// Se4ReH: ML-estimated point of fusion is 742 kelvins
// GeMg: ML-estimated point of fusion is 894 kelvins